formula; space group; theory; result
C11H17N5O; P-1; ML-r2SCAN+rVV10, with HSE06's ε∞; static dielectric constant 3.8
Mn4B3; Pnma; ML-r2SCAN; estimated band gap 0.0 eV
ordered Hf0.75Zr0.25Ni; Pmm2; ML-r2SCAN; mean linear thermal expansion at 300 K 9 ppm/K
Au(111)/LiF(110) interface; -; ML-r2SCAN+rVV10 with HSE06 band edges; electron barrier 6.6 eV